ML estimates (not first-principles results):

a-BaSiBON (23.7 at.% Ba, 16.1 at.% Si, 7.6 at.% B, 23.7 at.% O and 29 at.% N)
functional: ML-r2SCAN
remark: a learned potential made the glass
DC dielectric constant: 13.0

amorphous La90W10 oxide
functional: ML-r2SCAN
remark: a learned potential made the glass
DC dielectric constant: 25.5

amorphous zirconium silicon aluminum lanthanum oxide (Si/(Zr+Si+Al+La) = 0.23, Al/(Zr+Si+Al+La) = 0.23, La/(Zr+Si+Al+La) = 0.13)
functional: ML-r2SCAN
remark: a learned potential made the glass
DC dielectric constant: 14.8

a-Bi–S (21 at.% Bi and 79 at.% S)
functional: ML-r2SCAN
remark: a learned potential made the glass
DC dielectric constant: 12.9

amorphous Al53Sr35Ga12 oxynitride with 47% N
functional: ML-r2SCAN
remark: a learned potential made the glass
DC dielectric constant: 11.9

a-Y–As–Se (12 at.% Y, 18 at.% As and 70 at.% Se)
functional: ML-r2SCAN
remark: a learned potential made the glass
DC dielectric constant: 12.6

amorphous silicon barium oxide (Ba/(Si+Ba) = 0.42)
functional: ML-r2SCAN
remark: a learned potential made the glass
DC dielectric constant: 9.5

amorphous In56Ga28La9Zn7 oxide
functional: ML-r2SCAN
remark: a learned potential made the glass
DC dielectric constant: 15.7

amorphous lanthanum yttrium zirconium oxide (Y/(La+Y+Zr) = 0.37, Zr/(La+Y+Zr) = 0.22)
functional: ML-r2SCAN
remark: a learned potential made the glass
DC dielectric constant: 22.9

a-HfLuON (34 at.% Hf, 3.4 at.% Lu, 42 at.% O and 20.7 at.% N)
functional: ML-r2SCAN
remark: a learned potential made the glass
DC dielectric constant: 22.8

amorphous Al53Ti36Zr11 oxide
functional: ML-r2SCAN
remark: a learned potential made the glass
DC dielectric constant: 16.4

amorphous hafnium barium zirconium oxide (Ba/(Hf+Ba+Zr) = 0.32, Zr/(Hf+Ba+Zr) = 0.19)
functional: ML-r2SCAN
remark: a learned potential made the glass
DC dielectric constant: 16.9